Values estimated by a neural network (not first-principles results):

With ML-G0W0 with spin-orbit coupling, we obtain for Ag3Sn2Si3P6 (I-43m) a predicted bandgap energy of 0.52 eV.
With ML-r²SCAN+rVV10, we obtain for amorphous Ge–Sb–Te–Se (10 at.% Ge, 26 at.% Sb, 33 at.% Te and 31 at.% Se) (remark: a learned potential made the glass) an energy of formation ΔE_f of -0.08 eV atom⁻¹.
With ML-r²SCAN, we obtain for V4Co3Ni9C4 (Cccm) an incompressibility of 241 GPa.
Calculations on PdPt2Se6 (Cm) with ML-HSE yield a predicted bandgap energy of 0.23 eV.
With ML-r²SCAN+rVV10, we obtain for amorphous Zn50W27In23 oxide (remark: a learned potential made the glass) an energy of formation ΔE_f of -1.90 eV atom⁻¹.
Calculations on a CoSi2(110) contact to 1L-α-In2Se3 (octahedral In down) with ML-r²SCAN+rVV10 with HSE06 band edges (remark: this method failed a lab check) yield a Schottky barrier height for electrons of -0.17 eV.
With ML-r²SCAN, we obtain for Y6Al3Zn3Ge4 (Cmcm) an ω_p of 2.34 eV.
Calculations on Sr2(CN2)BrCl (Cm) with ML-r²SCAN yield an effective mass of holes of 4.4 m_0.
With ML-r²SCAN+rVV10, we obtain for amorphous Ga51Ge21In13Se15 (remark: a learned potential made the glass) a Young's modulus E of 65 GPa.
Calculations on R-3m Ca2AsI(10-14) on P3221 SiO2(10-10) with ML-r²SCAN+rVV10 with HSE06 band edges yield a valence band offset ΔE_v (positive if lower in the substrate) of 4.19 eV.
Calculations on the β-Ga0.5Al1.5O3/β-Ga0.75Al1.25O3 heterojunction (substrate: β-Al0.25In0.25Ga1.5O3(010)) with an ML model of a dielectric-dependent hybrid with spin–orbit coupling (remark: this method failed a lab check) yield a valence band offset ΔE_v (positive if lower in the second layer) of -0.07 eV.
With ML-r²SCAN, we obtain for the Ca2VPd7P3(116) surface (I-4m2) a r²SCAN adsorption energy of OH of -1.33 eV.
With ML-r²SCAN+rVV10 with HSE06 band edges, we obtain for P-4m2 AlInAs2(100) [zincblende (110)] on Ia-3 La2O3(110) a valence band offset ΔE_v (positive if lower in the substrate) of 2.63 eV.
With ML-r²SCAN, we obtain for YAl2CoSi13 (P2) (remark: without LO-TO splitting) a maximum zone-center phonon frequency (no LO-TO splitting) of 482 cm⁻¹.
With ML-r²SCAN+rVV10 with HSE06 band edges, we obtain for Si(100) (Fd-3m) on Si(100) (Fd-3m), fit 2 a valence band offset ΔE_v (positive if lower in the substrate) of 0.02 eV.
Calculations on Mg6U4Be5Ga10Ni5 (Ibam) with ML-r²SCAN yield a formation enthalpy of -0.31 eV atom⁻¹.